compound & space group & theory & magnetic polarization J [T] \\
\hline
C₂₆H₃₆NiN₂O₁₄ & P-1, #2 & ML-r2SCAN+rVV10 & 0.040 \\